Estimates, from a fitted model

# ML-estimated melting point [kelvin]; ML-estimated bulk modulus [GPa]; ML-estimated highest phonon frequency [cm-1]; ML-estimated average volume per atom [Å³]; ML-estimated Young's modulus [GPa]
Cl<sub>6</sub>Pb<sub>4</sub>Se 790, 31, 219, 27.1, 31.5
La<sub>2</sub>Ag<sub>6</sub>NCl<sub>9</sub> 830, 39, 410, 23.5, 30.0
Cl<sub>8</sub>Cs<sub>3</sub>S<sub>5</sub>TbZn<sub>6</sub> 1000, 22, 400, 27.7, 31.0
ScCrGe<sub>2</sub>PtAu 1400, 140, 289, 16.72, 136
BaIn2GeS6 1300, 38, 414, 24.9, 50
Si<sub>4</sub>Cd<sub>4</sub>Co 890, 90, 395, 18.54, 109
Er<sub>26</sub>Ru<sub>8</sub>Ge<sub>9</sub> 1600, 80, 223, 22.8, 107
KHgCl<sub>3</sub> (Pm-3m, no. 221) 620, 28, 235, 28.7, 25.1
LaSiSb 1600, 72, 348, 26.5, 99
Na<sub>2</sub>LiAl<sub>3</sub>F<sub>12</sub> 990, 66, 703, 11.24, 91
Cs2KLaBr6 1000, 14, 181, 41.7, 16.9
Er<sub>2</sub>La<sub>6</sub>Mo<sub>3</sub>O<sub>24</sub>W 1900, 110, 900, 14.12, 118
CdTeWSe<sub>6</sub> 880, 31, 293, 26.2, 36.6
RbAsS2 (P-1) 710, 14, 395, 29.1, 18.9
NaSeON 540, 22, 1294, 18.02, 28.4
Na<sub>10</sub>C<sub>20</sub>S<sub>4</sub>NO<sub>6</sub>F<sub>7</sub> 680, 19, 2187, 15.17, 23.0
Ga7In3Te18Zn3 1100, 34, 226, 31.0, 47.1
Cs<sub>8</sub>ZrO<sub>6</sub> 1000, 27, 445, 27.8, 26.8
Sb<sub>0.02</sub>Zr<sub>0.98</sub>Br<sub>3.23</sub> 820, 14, 268, 31.7, 21.9
W<sub>3</sub>RuH<sub>9</sub>C<sub>6</sub> 840, 65, 2401, 8.85, 92
MgRe<sub>2</sub> 2200, 210, 331, 16.43, 205
thallium(III) selenide 650, 22, 221, 28.1, 23.7
AuO 1000, 80, 594, 14.35, 58
Tl<sub>2</sub>Ge<sub>4</sub>As<sub>2</sub>Se<sub>9</sub> 740, 23, 299, 27.1, 32.1